Neural-network predictions for materials that may not exist (not calculations)

Crystal, Symmetry, System, Functional, Remark, Result
SrSn0.25Zr0.75O3/PbHfO3 heterostructure on SrSnO3(001), -, -, an ML model of a dielectric-dependent hybrid with spin–orbit coupling, this method failed a lab check, hole barrier from the first layer into the second -1.38 eV
Sc2MgCu3, No. 166, -, ML-r2SCAN, -, plasma frequency 4.58 eV
PbClF(001)/YZn(100) interface, -, -, ML-r2SCAN+rVV10, this method failed a lab check, work of separation 1.72 J/m²
Ti2MnSn, No. 129, -, "ML-r2SCAN+rVV10, from the Fermi surface", -, mean plasma frequency 2.71 eV
La3DyCr4C6, C2/m, -, ML-r2SCAN, -, shear modulus 57 GPa
SrCaZn, No. 62, (001) facet, ML-r2SCAN, -, surface energy 0.51 J/m2
Ba2PdTiO6, No. 225, (100) facet, ML-r2SCAN+rVV10, -, surface energy 1.43 J/m2
amorphous Fe25Co37B16P22, -, -, ML-r2SCAN, a learned potential made the glass; the modulus is about 15% above a fully relaxed glass's, Young's modulus 177 GPa